At the ML-r2SCAN with HSE06's shift level, a-Al₀.₇B₀.₁₈Ca₀.₁₂O₁.₄₄ (remark: a learned potential made the glass; this method failed a lab check) shows an estimated optical band gap Eg from the Tauc plot of 5.93 eV.

According to ML-r2SCAN with HSE06 band edges, O on P's site in RbBaInP2 (Imm2) (remark: further charges may be stable) has a trap level Et − Ev (+/0) of 1.03 eV.